Estimates, from a fitted model

ML-estimated Debye θ [kelvin]
CaC4P12 = 350
GaCu2N = 330
Zr2InN = 400
LaGa4Co = 330
Au4VSi3 = 220
Ga5Ru2 = 370
AlIn2Pd = 250
Ti3Al0.26Ga0.74 = 440
Ni2Ge = 340
La4MgNi = 170
TiNiP = 520
ScTbSi = 350
LaNi2Ge0.9P1.1 = 380
Co4C5 = 610
Dy6Sb2Rh = 210
Ga5Co2 = 400